At the ML-r2SCAN level, sodium holmium tetrafluoride (NaHoF4) [C2/c] (remark: without LO-TO splitting) shows a highest-frequency Γ mode without LO–TO splitting of 475 cm^-1. At the ML-r²SCAN+U level, K2Mn(SO4)2·2H2O [P-1] (remark: without LO-TO splitting) shows a highest-frequency Γ mode without LO–TO splitting of 3610 cm^-1. According to ML-r2SCAN, MoO2(TeO3) [P21] (at 300 K) has a lattice thermal conductivity κl in the absence of isotopic disorder of 2.2 W/mK. According to ML-r²SCAN with HSE06 band edges, Mg on Li's site in Li2SnO2 [Immm] (remark: further charges may be stable) has a trap level Et − Ev (0/+) of 2.1 eV. According to an ML model of the study of adsorption in HSE06 (starting from r²SCAN+rVV10's structures), a (0 1 0) slab of Mg2TaN3 (magnesium tantalum nitride) [Cmc21] has an E_ads(S) from HSE06 of -0.9 eV. According to ML-r²SCAN with HSE06 band edges, the point defect C_N in Y4Mg3GaN7 (yttrium magnesium gallium nitride) [P1] (in the growth that favours it most) (remark: further charges may be stable) has an E_form (EF at midgap) of 2.6 eV. At the ML-r²SCAN on a learned potential's paths level, vacancy-mediated Y self-diffusion in Y4Nb3O12 (yttrium niobium oxide) [P-1] (ion charge: 3, path: the easiest) shows an activation energy for migration of 2.8 eV. According to an ML model of a dielectric-dependent hybrid+SOC, the interface of β-In0.5Al1.5O3 with β-Al0.5In0.25Ga1.25O3, coherently strained to (001)-oriented β-Al0.25Ga1.75O3 (remark: this method failed a lab check) has a barrier height for electrons going from β-Al1.5In0.5O3 to β-Al0.5In0.25Ga1.25O3 of -0.6 eV. According to ML-r²SCAN on a learned potential's paths, vacancy-mediated N self-diffusion in ZrMg7N8 (zirconium magnesium nitride) [Fm-3m] (path: the easiest) has an activation energy for migration of 1.5 eV. According to ML-r²SCAN+rVV10 with HSE06 band edges, monolayer α-In2Se3 (octahedral In down) on Fe(110) (remark: this method failed a lab check) has an electron barrier height of 0.0 eV. According to ML-r2SCAN, a Cu3Tc gate electrode on a-HfO2, interfacial oxygen 4.5 nm⁻² (remark: a learned potential made the glass) has a W_sep (unrelaxed) of 2.7 J/m^2. According to ML-r2SCAN, amorphous Al41Ni18P26Hf15 (remark: a learned potential made the glass) has a formation energy relative to the pure elements of -0.6 eV/atom. According to ML-r²SCAN+rVV10 with HSE06 band edges, a film of ZrTe3 (001) on YF3 (010) (remark: this method failed a lab check) has an electron barrier height of 4.5 eV. According to ML-r²SCAN+rVV10 with HSE06 band edges, a film of NbSb2 (001) on K2Se (111) (remark: this method failed a lab check) has an electron barrier height of 0.6 eV. According to ML-r²SCAN+rVV10 with HSE06 band edges, the point defect Sr_Ag in AgMg2InSe4 (silver magnesium indium selenide) [I-42m] (in the growth that favours it most) (remark: further charges may be stable) has an E_form (EF at midgap) of 1.3 eV. According to ML-r²SCAN+rVV10, In (101) on a rutile-type SnO2 (101) substrate (remark: this method failed a lab check) has an interfacial cleavage energy of 1.4 J/m^2.